Surrogate-model predictions

Within surrogate r2SCAN+rVV10, tetragonal MoO$_2$ (100) on top of Ta$_2$Se$_3$ (10$\bar{1}$) is found to have a W$_{sep}$ of 0.4 J m⁻².
Within surrogate r2SCAN+rVV10, ScF$_3$ (110) on top of BeS (110) is found to have a W$_{sep}$ of 0.78 J m⁻².
Ni$_3$N (0001) on top of Ti$_6$O (0001) was studied in surrogate r2SCAN+rVV10, where its W$_{sep}$ equals 6.29 J m⁻².
AuSn$_4$ (010) on top of Hf$_2$Si (001) was studied in surrogate r2SCAN+rVV10, where its W$_{sep}$ equals 3.21 J m⁻².
P4/mmm CoPt(101) on R-3m RbNdS2(0001) was studied in surrogate r2SCAN+rVV10 (remark: this method failed a lab check: work of separation), where its W$_{sep}$ equals 0.41 J m⁻².
Within surrogate r2SCAN+rVV10, ScB$_2$ (0001) on top of 4H SiC (0001)A (remark: this method failed a lab check: work of separation) is found to have a W$_{sep}$ of 4.76 J m⁻².
Within surrogate r2SCAN+rVV10, TaMoN (001) on top of ZnSe$_2$ (110) (remark: this method failed a lab check: work of separation) is found to have a W$_{sep}$ of 1.41 J m⁻².
FeRh (100) on top of BiInO$_3$ (110) was studied in surrogate r2SCAN+rVV10 (remark: this method failed a lab check: work of separation), where its W$_{sep}$ equals 2.28 J m⁻².
Os (0001) in contact with K2NiF4-structured Sr$_2$TiO$_4$ (001) was studied in surrogate r2SCAN+rVV10 (remark: this method failed a lab check: a work of adhesion's change between two substrates), where its W$_{sep}$ equals 0.84 J m⁻².
P63/mmc Nb2GaC(0001) on Fm-3m ZrN(100) was studied in surrogate r2SCAN+rVV10, where its W$_{sep}$ equals 2.64 J m⁻².
Within surrogate r2SCAN+rVV10, Sb$_2$Se$_3$ (100) on top of SrTiN$_2$ (001) is found to have a W$_{sep}$ of 0.48 J m⁻².
Within surrogate r2SCAN+rVV10, Pnma Ni3B(010) on Fm-3m TbAs(100) is found to have a W$_{sep}$ of 2.9 J m⁻².
Zr (10$\bar{1}$1) on top of hexagonal BN (0001) was studied in surrogate r2SCAN+rVV10 (remark: this method failed a lab check: work of separation), where its W$_{sep}$ equals 0.49 J m⁻².
CuAl$_2$ (101) on top of SrMg$_2$Bi$_2$ (10$\bar{1}$1) was studied in surrogate r2SCAN+rVV10 (remark: this method failed a lab check: work of separation), where its W$_{sep}$ equals 0.89 J m⁻².
Al$_3$Sc (111) in contact with Si-terminated caesium chloride-structured RuSi (111) was studied in surrogate r2SCAN+rVV10 (remark: this method has passed no lab check, and failed one on pairs that react), where its W$_{sep}$ equals 2.57 J m⁻².
WC (10$\bar{1}$0) on top of LaPd$_3$ (110) was studied in surrogate r2SCAN+rVV10, where its W$_{sep}$ equals 3.42 J m⁻².
Within surrogate r2SCAN+rVV10, Fe$_3$Al$_2$Si$_4$ (021) on top of NdCd (110) is found to have a W$_{sep}$ of 2.64 J m⁻².
ScAl$_3$ (110) on top of Th (110) was studied in surrogate r2SCAN+rVV10, where its W$_{sep}$ equals 2.43 J m⁻².
Mo (100) on top of Al (110) was studied in surrogate r2SCAN+rVV10, where its W$_{sep}$ equals 4.58 J m⁻².
Ga (010) in contact with Li-terminated γ-LiAlO2-structured LiAlO$_2$ (101) was studied in surrogate r2SCAN+rVV10 (remark: this method failed a lab check: a work of adhesion's change between two substrates), where its W$_{sep}$ equals 0.64 J m⁻².
Within surrogate r2SCAN+rVV10, Sb$_2$Te$_3$ (0001) on top of TlF (100) is found to have a W$_{sep}$ of 0.28 J m⁻².
Im-3m Mo(110) on Fm-3m Au(111) was studied in surrogate r2SCAN+rVV10, where its W$_{sep}$ equals 3.76 J m⁻².
Within surrogate r2SCAN+rVV10, P42/mnm TiO2(110) on Cmc21 K2Se3(110) is found to have a W$_{sep}$ of 0.45 J m⁻².
Au(001) on ZrSi(111) (FeB structure) was studied in surrogate r2SCAN+rVV10 (remark: this method has passed no lab check, and failed one on pairs that react), where its W$_{sep}$ equals 2.82 J m⁻².
Within surrogate r2SCAN+rVV10, ScPd$_3$ (100) on top of GaAs (100) (remark: this method failed a lab check: work of separation) is found to have a W$_{sep}$ of 2.82 J m⁻².
Within surrogate r2SCAN+rVV10, Ta$_5$N$_6$ (0001) on top of TiIr$_3$ (111) is found to have a W$_{sep}$ of 3.46 J m⁻².
TiSi$_2$ (010) (Cmcm) on top of tetragonal YSi$_2$ (001) was studied in surrogate r2SCAN+rVV10, where its W$_{sep}$ equals 2.68 J m⁻².
Within surrogate r2SCAN+rVV10, SnTe (100) on top of CaS (100) is found to have a W$_{sep}$ of 0.37 J m⁻².
Within surrogate r2SCAN+rVV10, hexagonal La (0001) on top of LuMg (100) is found to have a W$_{sep}$ of 2.09 J m⁻².
AlInN$_2$ (010) [wurtzite (10-10)] on top of AgCd$_2$GaS$_4$ (110) was studied in surrogate r2SCAN+rVV10, where its W$_{sep}$ equals 1.14 J m⁻².
Within surrogate r2SCAN+rVV10, ZrTe$_3$ (10$\bar{1}$) on top of Mg$_2$Si (110) (remark: this method failed a lab check: work of separation) is found to have a W$_{sep}$ of 1.1 J m⁻².
P42/mnm IrO2(100) on P6/mmm NbAu2(10-10) was studied in surrogate r2SCAN+rVV10, where its W$_{sep}$ equals 5.41 J m⁻².